non-crystalline 64.2ZrO₂-30.5HfO₂-5.3Al₂O₃ (mol%) was studied in ML-r²SCAN with HSE06's shift (remark: a learned potential made the glass; this method failed a lab check), where its estimated Tauc-plot optical bandgap equals 5.19 eV.

LiGaGe₂Cu₅As₂ (P1, No. 1) was studied in ML-r²SCAN+rVV10, where its estimated band gap equals 0.00 eV.

Within ML-HSE06, non-crystalline Sb₂₂Ga₈Si₁₀S₆₀ (remark: a learned potential made the glass) is found to have an estimated electronic band gap ignoring tail states of 2.52 eV.

Within an ML model of the study of adsorption in HSE06 (starting from r²SCAN's structures), the (001) facet of Al₂Ga₃Mn₇ (P4/mmm, No. 123) is found to have an adsorption energy E_ads of CO calculated with the HSE06 hybrid functional of -1.57 eV.

C₇H₅N₃O₂ (P4/mnc, No. 128) was studied in ML-HSE06, where its high-frequency dielectric constant equals 2.91.

CdS0.6875Se0.3125/InAs0.3125P0.6875 on GaAs(001) was studied in ML-HSE06+SOC (remark: this method failed a lab check), where its conduction-band edge of the second layer above that of the first layer equals 0.26 eV.

Ag2CdSiTe2S2 (Fmm2) was studied in ML-r²SCAN, where its high-frequency dielectric constant equals 7.62.

Within ML-r²SCAN, non-crystalline Si₀.₇Zr₀.₃O₁.₈₂₅N₀.₁₁₇ (remark: a learned potential made the glass) is found to have an εs of 7.33.

Within ML-r²SCAN, amorphous Te52Ni48 oxynitride with 20% N (remark: a learned potential made the glass) is found to have an εs of 16.5.

Ga₀.₃₁₂₅In₀.₆₈₇₅As/In₀.₃₁₂₅Ga₀.₆₈₇₅As₀.₅₆₂₅Sb₀.₄₃₇₅, coherently strained to (001)-oriented InP was studied in ML-HSE06+SOC (remark: this method failed a lab check), where its valence-band edge of the first layer above that of the second layer equals -0.41 eV.

The (110) surface of Ti4Bi2P (I4/mcm) was studied in ML-RPBE, where its RPBE ΔE_ads(*H) equals -0.89 eV.

Within ML-r²SCAN, Ni₇Nb₂B₄C (C2, No. 5) is found to have a formation enthalpy of -0.37 eV/atom.

non-crystalline Ge₂₉S₁₆Te₃₇Se₁₈ was studied in ML-r²SCAN with HSE06's shift (remark: a learned potential made the glass; this method failed a lab check), where its estimated Tauc-plot optical bandgap equals 0.90 eV.

Within ML-HSE06, BaPb2F6 (I4/mmm) is found to have a high-frequency dielectric constant of 2.85.

Within ML-r²SCAN+rVV10, the (101̄0) facet of Mg₂AcLiS₄ (P3̄m1, No. 164) is found to have a surface energy σ of 0.58 J m-2.

Within ML-r²SCAN, Ag3In on H-terminated diamond(111) is found to have an interfacial energy γ of -0.42 J m-2.

a crystalline Au₃Pd gate on a-Al₂O₃ was studied in ML-r²SCAN (remark: a learned potential made the glass; this method failed a lab check), where its effective gate work function φm,eff equals 5.38 eV.

Within ML-r²SCAN+rVV10, a neutral Se vacancy in Cd₂MgGeTe₂Se₂ (P3m1, No. 156) (Se-rich) is found to have a defect formation energy of 2.93 eV.

orthorhombic Ru₄Si₃(001) on a cubic GaP(110) substrate was studied in ML-r²SCAN+rVV10 (remark: this method failed a lab check), where its work of separation W_sep equals 2.23 J m-2.

Sr(111) on MoO2(010) (tugarinovite structure) was studied in ML-r²SCAN+rVV10 (remark: this method failed a lab check), where its work of separation W_sep equals 2.26 J m-2.

Within ML-r²SCAN+rVV10 with HSE06 band edges, orthorhombic FeSe₂(010) on tetragonal Cu₂ZnGeTe₄(001) is found to have a valence-band edge of the film above that of the substrate of -0.30 eV.

Within ML-r²SCAN+rVV10, Fe₄ZnRaSe₆ (I4/mmm, No. 139) is found to have a mh* of 4.1 m₀.

tetragonal KAlF₄(001) with a cubic TiC(100) overlayer was studied in ML-r²SCAN+rVV10 with HSE06 band edges (remark: this method failed a lab check), where its Ec − EF at the interface equals 5.55 eV.

Within ML-r²SCAN, the (101) surface of Ba2MnGaS4 (I-4) is found to have an ionization energy of 3.77 eV.